Estimated by a model fitted to DFT

Crystal, Functional, Remark, Work of separation [J/m²]
Pm-3m LuPd(100)/Pm-3m CuAu₃(110), ML-predicted r2SCAN+rVV10, -, 4.2
Pmmn RuB₂(100)/R-3c GaF₃(01-12), ML-predicted r2SCAN+rVV10, this method failed a lab check: work of separation, 1